Surrogate-model predictions

{"compound": "polar orthorhombic HfO2", "system": "Te-on-O substitution and interstitial N on neighbouring sites", "method": "ML-HSE06", "binding energy for Te_O(0) + N_i(-1) → Te_O–N_i(-1) [eV]": 0.35}